At the ML-DFT-r2SCAN level, In2CaGeAs4 (I-4) (at a temperature of 300 K) shows a lattice thermal conductivity of 1.56 W/(m K).
At the ML-r2SCAN+rVV10 level, Bi(0001) in contact with anti-CdI2-type Nb2C(01−12) (remark: this method failed a lab check) shows a work of adhesion (at most twice the metal's surface energy) of 0.64 J/m².
At the ML-DFT-r2SCAN level, GaB(AsO4)2 (C2) shows a largest longitudinal d of 4.6 pC/N.
At the ML-r2SCAN+U level, Li3NiMn3O8 (P-1) shows an elastic constant (C11) of 278 GPa.